Output of a DFT surrogate for real and hypothetical materials.

Calculations on a zinc-on-scandium antisite (Zn_{Sc}) in spinel Sc2Se4Zn with ML-r2SCAN with HSE06 band edges (remark: further charges may be stable) yield a (−/0) defect level above the top of the valence band of 0.12 eV.
Calculations on a nitrogen substitutional on oxygen (N_{O}) in CaSiO3 (calcium metasilicate) (P2_1/c, monoclinic) with ML-r2SCAN with HSE06 band edges (remark: further charges may be stable) yield a (−/0) defect level above the top of the valence band of 2.80 eV.
Calculations on a gadolinium substitutional on sodium (Gd_{Na}) in NaCoPO4 (sodium cobalt phosphate) (P2_1/c, monoclinic) with ML-DD-RSH-CAM (remark: further charges may be stable; 4f levels left out) yield a (−/0) defect level above the top of the valence band of 7.12 eV.
With ML-HSE, we obtain for Te on Sb's site in Na6LaSb3 (R-3m) (remark: further charges may be stable) a (−/0) defect level above the top of the valence band of 1.25 eV.
With ML-HSE, we obtain for a chromium substitutional on arsenic (Cr_{As}) in As2BaGa2O7 (R32, rhombohedral) (remark: further charges may be stable) a (−/0) defect level above the top of the valence band of 3.64 eV.
With ML-HSE, we obtain for Li on Be's site in Nd3BeCrS7 (P63) (remark: further charges may be stable; 4f levels left out) a (−/0) defect level above the top of the valence band of 0.19 eV.
With ML-r2SCAN with HSE06 band edges, we obtain for a silicon substitutional on antimony (Si_{Sb}) in LaPdSb (F-43m, cubic) (remark: further charges may be stable) a (−/0) defect level above the top of the valence band of 0.00 eV.
Calculations on C on O's site in Dy2O3 (Ia-3) with ML-DD-RSH-CAM (remark: further charges may be stable; 4f levels left out) yield a (−/0) defect level above the top of the valence band of 4.46 eV.
Calculations on F on S's site in Ag2ZnGeS4 (I-4) with ML-HSE (remark: further charges may be stable) yield a (−/0) defect level above the top of the valence band of 1.50 eV.
Calculations on a phosphorus substitutional on silicon (P_{Si}) in CaO9Si4 (P-6c2, hexagonal) with ML-HSE (remark: further charges may be stable) yield a (−/0) defect level above the top of the valence band of 5.13 eV.
Calculations on a silicon substitutional on antimony (Si_{Sb}) in Al4InSb5 (Imm2, orthorhombic) with ML-r2SCAN+rVV10 with HSE06 band edges (remark: further charges may be stable) yield a (−/0) defect level above the top of the valence band of 0.04 eV.
Calculations on a lithium substitutional on zinc (Li_{Zn}) in Se3TeZn4 (R3m, rhombohedral) with ML-DD-RSH-CAM (remark: further charges may be stable) yield a (−/0) defect level above the top of the valence band of 0.06 eV.
Calculations on interstitial nitrogen (N_{i}) in CrN3Y (P2_1/m, monoclinic) with ML-DD-RSH-CAM (remark: further charges may be stable) yield a (−/0) defect level above the top of the valence band of 1.76 eV.
With ML-DD-RSH-CAM, we obtain for a chromium substitutional on gallium (Cr_{Ga}) in ClGaTe (Pnnm, orthorhombic) (remark: further charges may be stable) a (−/0) defect level above the top of the valence band of 1.42 eV.
With ML-r2SCAN with HSE06 band edges, we obtain for hydrogen in an interstitial position (H_{i}) in As2HfO8Ra (C2/m, monoclinic) (remark: further charges may be stable) a (−/0) defect level above the top of the valence band of 3.78 eV.
Calculations on a chlorine substitutional on sulfur (Cl_{S}) in P2S6Te (R3, rhombohedral) with ML-DD-RSH-CAM (remark: further charges may be stable) yield a (−/0) defect level above the top of the valence band of 1.41 eV.